Estimates for ideal, clean interfaces

We ran ML-r2SCAN+rVV10 on TiAl3(101) [I4/mmm] on top of BaMg2Bi2(10-11) [P-3m1] (remark: this method failed a lab check: work of separation) and found that its ideal work of separation is 1.25 J/m^2. When P6/mmm CoSn(0001) on P3112 V6C5(0001) is calculated with ML-r2SCAN+rVV10, the ideal work of separation is 5.32 J/m^2. We ran ML-r2SCAN+rVV10 on TiRe(100) [Pm-3m] on top of ZrO2(111) [Fm-3m] (remark: this method failed a lab check: work of separation) and found that its ideal work of separation is 2.19 J/m^2. When W(110) [Im-3m] on top of Cs2PtC2(10-10) [P-3m1] is calculated with ML-r2SCAN+rVV10 (remark: this method failed a lab check: work of separation), the ideal work of separation is 0.64 J/m^2. When WN(10-12) [P-6m2] on top of ScSe(100) [Fm-3m] is calculated with ML-r2SCAN+rVV10, the ideal work of separation is 2.47 J/m^2. We ran ML-r2SCAN+rVV10 on ZrS(001) [P4/nmm] on top of TaTe2(20-1) [C2/m] and found that its ideal work of separation is 0.52 J/m^2. When Fd-3m MgCu2(111) on Fm-3m CoSi2(111) is calculated with ML-r2SCAN+rVV10, the ideal work of separation is 2.97 J/m^2. We ran ML-r2SCAN+rVV10 on CuSbS2(001) [Pnma] on top of RuGa2(010) [Fddd] and found that its ideal work of separation is 1.36 J/m^2. When ScTe(10-11) [P63/mmc] on top of V3B2(100) [P4/mbm] is calculated with ML-r2SCAN+rVV10, the ideal work of separation is 2.94 J/m^2. When P63/mmc Ti2GaN(0001) on R-3m Y2C(0001) is calculated with ML-r2SCAN+rVV10, the ideal work of separation is 2.98 J/m^2. We ran ML-r2SCAN+rVV10 on Rh(110) [Fm-3m] on top of FePt(001) [P4/mmm] and found that its ideal work of separation is 4.51 J/m^2. We ran ML-r2SCAN+rVV10 on Nb3B2(100) [P4/mbm] on top of ZrN(100) [Fm-3m] and found that its ideal work of separation is 3.59 J/m^2. When Cr(110) [Im-3m] on top of LaGa2(10-11) [P6/mmm] is calculated with ML-r2SCAN+rVV10, the ideal work of separation is 2.66 J/m^2. When Pnma PtSi(011) on P63/mmc AlTi4N3(0001) is calculated with ML-r2SCAN+rVV10, the ideal work of separation is 4.14 J/m^2. We ran ML-r2SCAN+rVV10 on SmRh(110) [Pm-3m] on top of Pt(111) [Fm-3m] and found that its ideal work of separation is 3.93 J/m^2. When AcCl3(10-10) [P63/m] on top of ScBO3(10-14) [R-3c] is calculated with ML-r2SCAN+rVV10, the ideal work of separation is 0.83 J/m^2. We ran ML-r2SCAN+rVV10 on CsGeI3(11-20) [R3m] on top of Zn2V2O7(110) [C2/m] and found that its ideal work of separation is 0.3 J/m^2. We ran ML-r2SCAN+rVV10 on Mo2N(100) [I41/amd] on top of Zr5Si3(10-10) [P63/mcm] and found that its ideal work of separation is 3.68 J/m^2. When P4/nmm LaOCl(001) on I-42d ZnSnP2(100) is calculated with ML-r2SCAN+rVV10, the ideal work of separation is 0.35 J/m^2. When YIr2(110) [Fd-3m] on top of Ta3N5(001) [Cmcm] is calculated with ML-r2SCAN+rVV10 (remark: this method failed a lab check: work of separation), the ideal work of separation is 2.56 J/m^2. When PtS2(0001) [P-3m1] on top of SnSe(100) [Pnma] is calculated with ML-r2SCAN+rVV10, the ideal work of separation is 0.4 J/m^2. We ran ML-r2SCAN+rVV10 on FeNi3(111) [Pm-3m] on top of Cr(100) [Im-3m] and found that its ideal work of separation is 4.07 J/m^2. When Ir(110) [Fm-3m] on top of LiO(11-20) [P63/mmc] is calculated with ML-r2SCAN+rVV10 (remark: this method failed a lab check: work of separation), the ideal work of separation is 3.77 J/m^2. We ran ML-r2SCAN+rVV10 on ZrSiO4(100) [I41/amd] on top of CrI3(0001) [R-3] and found that its ideal work of separation is 0.27 J/m^2. When P6/mmm ScB2(0001) on P63/mmc Ru(10-11) is calculated with ML-r2SCAN+rVV10, the ideal work of separation is 5.89 J/m^2. We ran ML-r2SCAN+rVV10 on Im-3 CoSb3(110) on I-42d ZnSnSb2(110) and found that its ideal work of separation is 1.42 J/m^2. When Re(0001) on GeO2(0001) (quartz structure) is calculated with ML-r2SCAN+rVV10 (remark: this method failed a lab check: a work of adhesion's change between two substrates), the ideal work of separation is 0.67 J/m^2. We ran ML-r2SCAN+rVV10 on F-43m BeSe(110) on F-43m ScNiBi(110) and found that its ideal work of separation is 0.67 J/m^2. When K(110) [Im-3m] on top of Nb2Se(100) [C2/m] is calculated with ML-r2SCAN+rVV10, the ideal work of separation is 0.68 J/m^2. We ran ML-r2SCAN+rVV10 on F-43m InAs(110) on P42/mnm MgH2(110) and found that its ideal work of separation is 0.43 J/m^2. We ran ML-r2SCAN+rVV10 on Pm-3m Fe4N(110) on R-3 ZnPtF6(01-12) (remark: this method failed a lab check: work of separation) and found that its ideal work of separation is 2.35 J/m^2. We ran ML-r2SCAN+rVV10 on MoB(001) [I41/amd] on top of MgCl2(0001) [P-3m1] (remark: this method failed a lab check: work of separation) and found that its ideal work of separation is 0.31 J/m^2.